Rough figures, taken from calculations and perturbed at random

compound  system  method  pair binding energy for a Fermi level at mid-gap [eV]
polar orthorhombic HfO2  Ti replacing a Hf atom paired with a H atom at an interstitial site  approximate HSE06  0.2